Estimates, from a fitted model

Columns: ML-estimated Debye temperature [K]; ML-estimated thermal conductivity [W/m·K]
Ir0.94Rh0.06 412, 130
PrB2C 564, 27
CuBi2 151, 20
YRuCO 420, 12
PAsO 260, 7.5
tetragonal Ga12RhDy2 (space group P4/nbm) 302, 22
Ga4Hg3N4O16 232, 1.5
Li2Pd3P 244, 25
CuAs2 296, 13
TiPt2In (space group Fm-3m) 210, 7.7
Na2Mg5Sn3 267, 2.1
ZnSn0.75Si0.25As2 295, 3.5
ErTm 188, 11
Pd3S 234, 6.5
cubic HfMgPt2 (space group Fm-3m) 214, 36
BaGa2Bi2O7 265, 1.5
Lu0.3Y0.7 209, 11
VGe1.59S0.41 436, 5.2
tetragonal GdSi2Sn2 (space group I4/mmm) 266, 20
LaCoB2 426, 9
Gd3C4 374, 4.3
CuOs2Rh2S8 309, 3.8
Co0.94Ni1.06 459, 170
AlTlS2 200, 1.1
La3HfP5 308, 7.0
Cr3Co 530, 9
Ti3Al0.9Ga0.1 486, 7.7
Ti3Ge 375, 13
Sr2Ca2CuAs2O2 299, 2.1
LaSr0.42Pb0.58NiO4 377, 1.7
TaTiZr 183, 15
TaSe1.55Te0.45 176, 5.3